Machine-learning estimates, not calculations

| formula | method | remark | result |
|---|---|---|---|
| Pm-3m TiIr3(100)/Fm-3m platinum(100) stack | ML-predicted r2SCAN+rVV10 | - | work of separation per unit area 6.87 J/m^2 |
| I4/m Nb21S8(100)/I4/mmm indium(101) stack | ML-predicted r2SCAN+rVV10 | - | work of separation per unit area 2.14 J/m^2 |
| Pm-3m TiIr3(110)/F-43m silicon carbide (110) stack | ML-predicted r2SCAN+rVV10 | this method failed a lab check: work of separation | work of separation per unit area 4.09 J/m^2 |
| P63/mmc tungsten diboride (0001)/P42/n Nb3Si(110) stack | ML-predicted r2SCAN+rVV10 | - | work of separation per unit area 6.33 J/m^2 |
| Fm-3m gold(100)/F-43m LiAlSi(110) stack | ML-predicted r2SCAN+rVV10 | this method failed a lab check: work of separation | work of separation per unit area 2.28 J/m^2 |
| Rh(001) on TiO2-ended BaTiO3(001) (cubic perovskite structure) | ML-predicted r2SCAN+rVV10 | this method failed a lab check: a work of adhesion's change between two substrates | interface separation energy 1.87 J/m^2 |
| P4/mmm MnIr(110)/P42/mnm titanium dioxide (110) stack | ML-predicted r2SCAN+rVV10 | this method failed a lab check: work of separation | work of separation per unit area 1.77 J/m^2 |
| Pm-3m ThRh3(100)/I4/mcm dizirconium silicide (211) stack | ML-predicted r2SCAN+rVV10 | - | work of separation per unit area 5.02 J/m^2 |